Surrogate-model predictions

Crystal, Symmetry, Case, Theory, Remark, Result
monoclinic Ga₂O₃, -, La(Ga)–Hᵢ complex, ML-HSE06, shallow levels aren't counted, transition level below conduction band (+2/+1) 3.88 eV
wurtzite GaN, -, V(N)–Gaᵢ complex, ML-predicted HSE06, -, binding energy (positive if they attract) (v_N(+1) + Ga_i(+2) → v_N–Ga_i(+3)) 1.27 eV
sapphire (Al₂O₃), -, Fe(Al)–Mo(Al) complex, ML-HSE06, -, binding energy (positive if they attract) (Fe_Al(-1) + Mo_Al(+1) → Fe_Al–Mo_Al(0)) 0.9 eV
molybdenite (MoS₂), "P6₃/mmc, no. 194", Cl(S)–Y(Mo) complex, estimated HSE06, shallow levels aren't counted, transition level above valence band (0/-1) 0.25 eV
orthorhombic NiSi, -, V(Si)-mediated In(Si) diffusion, surrogate r²SCAN, -, migration barrier 2 eV
wurtzite AlN, -, Li(Al)–Naᵢ complex, surrogate HSE06, -, binding energy (positive if they attract) (Li_Al(-2) + Na_i(+1) → Li_Al–Na_i(-1)) 1.94 eV
sinoite (Si₂N₂O), -, La(Si)–V(O) complex, surrogate HSE06, -, binding energy (positive if they attract) (between neutral defects) 2.88 eV
cuprite Cu₂O, -, "Pd hopping between interstitial positions, charge state +2", ML-predicted r²SCAN, -, migration barrier 0.81 eV
c-BN, -, C(B)–Cl(N) complex, ML-estimated HSE06, shallow levels aren't counted, transition level below conduction band (+3/+1) 3.21 eV
cubic Y₂O₃, "Ia3̄, no. 206", Ta incorporated on the Y sublattice paired with a vanadium interstitial, ML-predicted HSE06, -, binding energy (positive if they attract) (Ta_Y(0) + vanadium_i(0) → Ta_Y–vanadium_i(0)) 1.12 eV
ordered Hf₀.₅Zr₀.₅O₂, "Pc, no. 7", "Ag(Hf)–Al(Hf) complex, an ordered alloy", estimated HSE06, -, binding energy (positive if they attract) (Ag_Hf(0) + Al_Hf(0) → Ag_Hf–Al_Hf(0)) 1.34 eV
rhombohedral LaAlO₃, -, "Sb hopping between interstitial positions, charge state +5", ML-predicted HSE06, -, migration barrier 2.97 eV